Surrogate-model predictions

Q: What does ML-estimated r2SCAN+rVV10 give for a film of cubic HfRu(100) on CsCl-type ErMg(100)?
A: The work of separation is 3.76 J/m2.

Task: estimate the ML-estimated r2SCAN+rVV10 result for a film of cubic Fe(110) on cubic PbSe(110) (remark: this method failed a lab check: work of separation).
Answer: work of separation 1.79 J/m2

Task: estimate the ML-estimated r2SCAN+rVV10 result for a film of Mn5Si3-type Ti₅Si₃(0001) on cubic PbSe(111) (remark: this method failed a lab check: work of separation).
Answer: work of separation 2.32 J/m2

Q: What does ML-estimated r2SCAN+rVV10 give for a film of trigonal CaZn₂As₂(10-11) on rhombohedral NaInSe₂(10-14)?
A: The work of separation is 0.64 J/m2.

Task: estimate the ML-estimated r2SCAN+rVV10 result for B-ended ScB₂(0001) with an Al(001) overlayer (remark: this method has passed no lab check, and failed one on pairs that react).
Answer: work of separation 3.94 J/m2

Task: estimate the ML-estimated r2SCAN+rVV10 result for a film of tetragonal SrGa₄(112) on cubic GaSb(110) (remark: this method failed a lab check: work of separation).
Answer: work of separation 1.02 J/m2

Q: What does ML-estimated r2SCAN+rVV10 give for Li(110) on AlF3(10−10) (rhombohedral trifluoride structure) (remark: this method failed a lab check: a work of adhesion's change between two substrates)?
A: The work of separation is 1.54 J/m2.

Task: estimate the ML-estimated r2SCAN+rVV10 result for I4/mmm In(001) on P4/nmm PbBrF(001) (remark: this method failed a lab check: work of separation).
Answer: work of separation 0.25 J/m2

Q: What does ML-estimated r2SCAN+rVV10 give for a film of β-Mn-type Mo₃Al₂C(100) on hexagonal LiPd(0001)?
A: The work of separation is 3.33 J/m2.

Task: estimate the ML-estimated r2SCAN+rVV10 result for a film of hexagonal MnSb(10-10) on Fe2P-type Pd₂Si(10-10).
Answer: work of separation 2.04 J/m2

Q: What does ML-estimated r2SCAN+rVV10 give for R-3m BaSiF6(10-10) on Fm-3m Tl2PtCl6(100)?
A: The work of separation is 0.41 J/m2.

Task: estimate the ML-estimated r2SCAN+rVV10 result for a film of cubic Cu₃Au(111) on ε-ZnO₂H₂(001) (remark: this method failed a lab check: work of separation).
Answer: work of separation 1.19 J/m2